Estimates for ideal, clean interfaces

Formula  Theory  Remark  Result
I4/mcm Ni2B(101) on Immm Sr2PdO3(001)  ML-predicted r²SCAN+rVV10  this method failed a lab check: work of separation  separation work 1.42 J/m^2
film of nickel disilicide (111) on indium germanate (010)  ML-predicted r²SCAN+rVV10  this method failed a lab check: work of separation  separation work 1.96 J/m^2
film of LaPt$_2$(111) on Hf$_2$Ge(112)  ML-predicted r²SCAN+rVV10  -  separation work 3.32 J/m^2
Fm-3m BaF2(111) on Fm-3m Rb2Se(111)  ML-predicted r²SCAN+rVV10  -  separation work 0.19 J/m^2
film of trinickel boride (010) on silver sulfate (001)  ML-predicted r²SCAN+rVV10  this method failed a lab check: work of separation  separation work 1.99 J/m^2
Pnma IrSi(011) on P63/m Nb3S4(11-20)  ML-predicted r²SCAN+rVV10  -  separation work 1.33 J/m^2
P63/mmc V2AlC(0001) on I-42d AgAlTe2(101)  ML-predicted r²SCAN+rVV10  this method failed a lab check: work of separation  separation work 2.29 J/m^2
film of zirconium tritelluride (001) on lutetium monosulfide (100)  ML-predicted r²SCAN+rVV10  -  separation work 1.21 J/m^2
film of silver(110) on aluminum arsenide (111)A  ML-predicted r²SCAN+rVV10  this method failed a lab check: work of separation  separation work 1.25 J/m^2
film of PrHg(100) on V$_2$MoO$_8$(010)  ML-predicted r²SCAN+rVV10  this method failed a lab check: work of separation  separation work 4.44 J/m^2
P-6m2 NbN(10-11) on P21/m In6S7(001)  ML-predicted r²SCAN+rVV10  this method failed a lab check: work of separation  separation work 2.66 J/m^2
film of lanthanum hexaboride (111) on aluminum carbide (0001)  ML-predicted r²SCAN+rVV10  this method failed a lab check: work of separation  separation work 0.93 J/m^2
film of tetraindium tritelluride (010) on lithium antimonide (110)  ML-predicted r²SCAN+rVV10  -  separation work 0.51 J/m^2
film of pentamolybdenum trisilicide (100) on tantalum diantimonide (10$\bar{1}$)  ML-predicted r²SCAN+rVV10  -  separation work 2.05 J/m^2
film of niobium phosphide (001) on YPt$_3$(100)  ML-predicted r²SCAN+rVV10  -  separation work 5.07 J/m^2
Fm-3m Rh(111) on P-3m1 Ta2C(01-11)  ML-predicted r²SCAN+rVV10  -  separation work 5.03 J/m^2
P4/mbm Hf3Ge2(111) on C2/m As2Te3(100)  ML-predicted r²SCAN+rVV10  this method failed a lab check: work of separation  separation work 2.34 J/m^2
film of iridium(111) on antimony selenide (100)  ML-predicted r²SCAN+rVV10  this method failed a lab check: work of separation  separation work 1.88 J/m^2
film of cobalt aluminide (100) on strontium pyrotantalate (010)  ML-predicted r²SCAN+rVV10  this method failed a lab check: work of separation  separation work 1.57 J/m^2
film of Ti$_3$InN(100) on LaZn$_5$(10$\bar{1}$0)  ML-predicted r²SCAN+rVV10  -  separation work 2.72 J/m^2
film of magnesium silicon arsenide (001) on CaMg$_2$As$_2$(10$\bar{1}$1)  ML-predicted r²SCAN+rVV10  -  separation work 0.71 J/m^2
Cu(001) on ReB2(11−20) (rhenium diboride structure)  ML-predicted r²SCAN+rVV10  this method has passed no lab check, and failed one on pairs that react  ideal work of separation (W$_{sep}$) 3.95 J/m^2
film of radium(100) on niobium digermanide (10$\bar{1}$0)  ML-predicted r²SCAN+rVV10  -  separation work 1.88 J/m^2
film of HfIr$_3$(100) on arsenic trisulfide (010)  ML-predicted r²SCAN+rVV10  this method failed a lab check: work of separation  separation work 2.75 J/m^2